Estimated by a model fitted to DFT

| compound | space group | system | theory | remark | (0/2-) thermodynamic transition level below the conduction band edge [eV] |
|---|---|---|---|---|---|
| 4H-SiC | P63mc | B on C's site next to interstitial F | ML-predicted hybrid DFT (HSE06) | shallow levels aren't counted | 1.07 |